| Crystal | Symmetry | Functional | Remark | Result |
|---|---|---|---|---|
| triclinic IrSi3P2 | P1, triclinic | ML-GW (G0W0 from r2SCAN) | - | estimated E_gap 1.22 eV |
| MnSiGeRuRh4 | I4/mmm | ML-r²SCAN | - | plasma frequency 3.73 eV |
| ErAs/InAlAs2(110) Schottky junction | - | ML-r²SCAN | - | interfacial energy 0.73 J/m² |
| β-In0.25Ga1.75O3/β-Al0.25In0.25Ga1.5O3 on β-Al0.5Ga1.5O3(001) | - | an ML model of a dielectric-dependent hybrid + spin-orbit coupling | this method failed a lab check | barrier height for holes going from β-In0.25Ga1.75O3 to β-Al0.25In0.25Ga1.5O3 0.00 eV |
| ErPd2V | P63/mmc | ML-r²SCAN | - | ΔEf -0.60 eV atom⁻¹ |
| monoclinic YScZr2P6Ga2 | Pm, monoclinic | ML-r²SCAN | - | ΔEf -1.16 eV atom⁻¹ |
| trigonal TcK2O3F3 | P3m1, trigonal | ML-r²SCAN | - | low-frequency dielectric constant 6.48 |
| GaAs1−xPx (x = 0.9375)/Sn heterostructure (substrate: Si(001)) | - | ML-HSE06 + spin-orbit coupling | this method failed a lab check | barrier height for holes going from GaAs0.0625P0.9375 to Sn -1.15 eV |